{"compound": "CsCl-type NdZn(100)/cubic Ge(110) stack", "method": "ML-r2SCAN+rVV10", "remark": "this method failed a lab check", "work of separation [J m-2]": 2.64}
{"compound": "Ge₇ZnTe₈", "space_group": "F-43m, cubic", "system": "Mgᵢ center", "method": "an ML model of the study of a defect (r2SCAN+rVV10, against HSE06's band edges)", "remark": "further charges may be stable", "mid-gap defect formation energy in the most favourable chemical-potential limit [eV]": 2.17}
{"compound": "In₀.₆₂₅Al₀.₂₅Ga₀.₁₂₅As/In₀.₀₆₂₅Al₀.₉₃₇₅As₀.₅Sb₀.₅ grown on In₀.₃₇₅Al₀.₆₂₅As(001)", "method": "ML-HSE06 with spin–orbit coupling", "remark": "this method failed a lab check", "valence-band offset (In₀.₆₂₅Al₀.₂₅Ga₀.₁₂₅As minus In₀.₀₆₂₅Al₀.₉₃₇₅As₀.₅Sb₀.₅) [eV]": -0.15}
{"compound": "Cs14Mg9H12N4Cl32", "space_group": "C2", "method": "ML-r2SCAN+rVV10", "ΔEf [eV per atom]": -1.86}
{"compound": "SnFr₂Sb₄Se₂O₁₇", "space_group": "C2/c, monoclinic", "method": "ML-r2SCAN", "isotope-pure κph at T = 300 K, averaged over directions (BTE, r2SCAN) [W/m-K]": 1.78}
{"compound": "glassy Al₁₇.₃Zr₁₂.₉Sc₁₀.₁O₄₅.₄N₁₄.₃", "method": "ML-r2SCAN+rVV10", "remark": "a learned potential made the glass", "Young modulus [GPa]": 149}
{"compound": "monolayer GeSe on CuZn(110)", "method": "ML-r2SCAN+rVV10", "ideal work of separation (unrelaxed) [J m-2]": 1.12}
{"compound": "GaV₂Ti", "space_group": "P4₂/mmc, tetragonal", "method": "ML-r2SCAN", "estimated bandgap [eV]": 0.00}
{"compound": "Hf3MoC4", "space_group": "P63/mmc", "system": "(10-13) surface", "method": "ML-r2SCAN", "WF [eV]": 3.62}
{"compound": "Cs₂SeBr₄", "space_group": "I4/mmm, tetragonal", "method": "ML-r2SCAN+rVV10", "hole effective mass [m₀]": 11.5}
{"compound": "In(101)/KBr(110) stack", "method": "ML-r2SCAN+rVV10 with HSE06 band edges", "Ec − EF at the interface [eV]": 2.18}
{"compound": "Y in Ti at 700 K", "method": "ML-r2SCAN", "grain boundary segregation free energy [eV]": -0.26}